A fitted model's guesses for real and hypothetical materials

When Si7Sb22Te58Se13 glass is calculated with an ML model of a learned potential, the mass density is 5.44 g cm⁻³.
We ran ML-DFT-r2SCAN on CaLaScO4 (Pnma) and found that its electronic part of the relative permittivity (ε_el) is 4.18.